A fitted model's guesses for materials that may not exist (not calculations):

a-Si0.64Ca0.19La0.17O1.725 / ML-r2SCAN+rVV10 (remark: a learned potential made the glass) / density: 3.3 g/cm3
a-Si0.62Mg0.32Hf0.06O1.68 / ML-r2SCAN+rVV10 (remark: a learned potential made the glass) / density: 3.0 g/cm3
amorphous Hf48La31Cr21 oxide / ML-r2SCAN+rVV10 (remark: a learned potential made the glass) / density: 7.3 g/cm3
a-C43Co29P28 / ML-r2SCAN (remark: a learned potential made the glass) / density: 5.4 g/cm3
a-Hf0.59Ge0.27Zr0.14O2 / ML-r2SCAN+rVV10 (remark: a learned potential made the glass) / density: 7.5 g/cm3
a-Cu33N10Ti57 / ML-r2SCAN (remark: a learned potential made the glass) / density: 5.9 g/cm3
a-Cu64Ta31Y5 / ML-r2SCAN (remark: a learned potential made the glass) / density: 11.4 g/cm3
a-Al0.44Na0.28Si0.28O1.36 / ML-r2SCAN+rVV10 (remark: a learned potential made the glass) / density: 2.5 g/cm3
a-Ge0.78Mg0.11Ti0.07Si0.04O1.89 / ML-r2SCAN+rVV10 (remark: a learned potential made the glass) / density: 3.8 g/cm3
a-Ti0.51Sr0.35Zr0.14O1.65 / ML-r2SCAN+rVV10 (remark: a learned potential made the glass) / density: 4.3 g/cm3
amorphous Zr47Ga33Zn20 oxide / ML-r2SCAN+rVV10 (remark: a learned potential made the glass) / density: 5.4 g/cm3
amorphous Ti92Si8 oxynitride with 50% N / ML-r2SCAN+rVV10 (remark: a learned potential made the glass) / density: 4.1 g/cm3
a-P61Se29Zr10 / ML-r2SCAN+rVV10 (remark: a learned potential made the glass) / density: 3.7 g/cm3
a-Al0.35Ga0.3In0.3Ge0.05O1.525 / ML-r2SCAN+rVV10 (remark: a learned potential made the glass) / density: 5.1 g/cm3
a-La0.8Ba0.2O1.4 / ML-r2SCAN+rVV10 (remark: a learned potential made the glass) / density: 5.9 g/cm3
amorphous Se46Si28Ge26 oxide / ML-r2SCAN+rVV10 (remark: a learned potential made the glass) / density: 3.6 g/cm3
a-Si0.89Mg0.11OxNy (N/(N+O) = 0.06) / ML-r2SCAN+rVV10 (remark: a learned potential made the glass) / density: 2.4 g/cm3
a-Sn0.56Zn0.35Ga0.09O1.605 / ML-r2SCAN+rVV10 (remark: a learned potential made the glass) / density: 6.3 g/cm3
amorphous Si72Ca21B7 oxynitride with 58% N / ML-r2SCAN+rVV10 (remark: a learned potential made the glass) / density: 2.8 g/cm3
a-Al0.64La0.36O1.5 / ML-r2SCAN+rVV10 (remark: a learned potential made the glass) / density: 4.5 g/cm3
Ti20.9Ge8.2Ta3.6O67.3 glass / ML-r2SCAN+rVV10 (remark: a learned potential made the glass) / density: 4.5 g/cm3
amorphous As40Ge11Se49 / ML-r2SCAN+rVV10 (remark: a learned potential made the glass) / density: 4.4 g/cm3
a-Si0.39Y0.37Al0.24O1.695 / ML-r2SCAN+rVV10 (remark: a learned potential made the glass) / density: 3.7 g/cm3
a-Ca39Mg28Si33 / ML-r2SCAN (remark: a learned potential made the glass) / density: 2.1 g/cm3